ML estimates (not calculations)

We ran ML-r2SCAN meta-GGA on TiPdSn (space group P63/mmc) and found that its shear modulus is 40.0 GPa.
When V6InSb (space group Pm-3, cubic) is calculated with ML-r2SCAN meta-GGA, the energy of formation is -0.10 eV/atom.
When Bi2ZrTiO7 (space group P41, tetragonal) is calculated with ML-r²SCANh (remark: without LO-TO splitting), the top optical phonon is 836 cm-1.
We ran ML-r2SCAN meta-GGA on SrLaScO4 (space group Cmc21) and found that its electronic permittivity is 4.19.
We ran ML-r²SCAN+rVV10 on Fm-3m ScAs(100) on P63/mmc Zr(10-10) (remark: this method failed a lab check) and found that its work of separation is 2.39 J/m².
We ran ML-r²SCAN+U on the RuGe2O6 (10-1) surface (space group C2/c, monoclinic) (from the bulk band edges) and found that its ionization energy is 6.77 eV.
We ran ML-r²SCAN+rVV10 on the interface between Ir (001) and VC (110) (remark: this method failed a lab check) and found that its work of separation is 5.56 J/m².
We ran ML-r2SCAN meta-GGA on the RbSbClF3 (1-10) surface (space group P-1, triclinic) (from the bulk band edges) and found that its ionization energy is 6.59 eV.